Estimates for ideal, clean interfaces

formula	functional	remark	work of separation [J/m²]
MAX-phase Zr2InN(0001)/L12 HfIr3(110) stack	estimated r²SCAN+rVV10	-	5.51
Pmc21 AlGaN2(100) [wurtzite (11-20)] on Fm-3m LiBr(110)	estimated r²SCAN+rVV10	-	0.9
P6222 NbSi2(10-10) on Pm-3m ScAl3(110)	estimated r²SCAN+rVV10	-	3.01
corundum-type In2O3(0001) covered by Co(0001)	estimated r²SCAN+rVV10	this method failed a lab check: a work of adhesion's change between two substrates	1.34
Im-3m K(100) on I4/mmm TiAl3(001)	estimated r²SCAN+rVV10	-	0.93
CuZn(110) on C-ended Ti3AlC(111) (antiperovskite structure)	estimated r²SCAN+rVV10	this method has passed no lab check, and failed one on pairs that react	3.05
fcc Ag(111)/orthorhombic Fe3C(010) stack	estimated r²SCAN+rVV10	-	2.84
cubic Ca(111)/hcp Tl(10-11) stack	estimated r²SCAN+rVV10	-	1.39
rock-salt ThSe(100)/CsCl-type TbZn(110) stack	estimated r²SCAN+rVV10	-	1.54
cubic AlP(110)/orthorhombic LaGaO3(100) stack	estimated r²SCAN+rVV10	-	2.11
hexagonal NbN(10-10)/antifluorite Ir2P(110) stack	estimated r²SCAN+rVV10	-	2.2
HfC(001) covered by Mg(0001)	estimated r²SCAN+rVV10	this method has passed no lab check, and failed one on pairs that react	1.53
Fd-3m HfMo2(111) on Fm-3m LaMg3(111)	estimated r²SCAN+rVV10	-	3.68
body-centered tetragonal In(110)/fcc Cu(111) stack	estimated r²SCAN+rVV10	-	2.03
I41/amd Mo2N(001) on Pnma Nb2C(100)	estimated r²SCAN+rVV10	-	3.92
cubic TiW(111) [bcc (111)]/trigonal Ni2In3(01-11) stack	estimated r²SCAN+rVV10	-	3.13
fcc Pt(100)/trigonal La2O2Se(0001) stack	estimated r²SCAN+rVV10	this method failed a lab check: work of separation	1.67
Fd-3m Si(110) on Fd-3m MgAl2O4(100)	estimated r²SCAN+rVV10	-	2.39
orthorhombic SrBi2Ta2O9(100)/rock-salt CdO(100) stack	estimated r²SCAN+rVV10	-	1.54
CsCl-type NdZn(110)/bcc V(100) stack	estimated r²SCAN+rVV10	-	2.94
NaF(001) covered by Pb(001)	estimated r²SCAN+rVV10	this method failed a lab check: a work of adhesion's change between two substrates	0.23
monoclinic Ni5Ge3(100)/half-Heusler HoNiSb(110) stack	estimated r²SCAN+rVV10	this method failed a lab check: work of separation	2.56
hexagonal TaB2(10-12)/cubic AuZn(100) stack	estimated r²SCAN+rVV10	-	3.58
pyrite-type PtAs2(110)/ilmenite-type CaSnO3(01-12) stack	estimated r²SCAN+rVV10	-	0.87